amorphous SiScLaON (27.2 at.% Si, 5.4 at.% Sc, 5.7 at.% La, 43.2 at.% O and 18.5 at.% N); an ML model of a learned potential; ρ 3.44 g/cm³
amorphous WSiScLaON (12.6 at.% W, 12.2 at.% Si, 6.6 at.% Sc, 1.7 at.% La, 51.5 at.% O and 15.4 at.% N); an ML model of a learned potential; ρ 4.53 g/cm³